Predictions of a model fitted to DFT for known or invented materials

When Na4CdP2 (sodium cadmium phosphide) [R-3m] is calculated with ML-r2SCAN+SOC, the SOC-corrected r2SCAN band gap is 1.15 eV.
We ran ML-r2SCAN+SOC on C2Cl4F2 [P2_1/c] and found that its SOC-corrected r2SCAN band gap is 5.37 eV.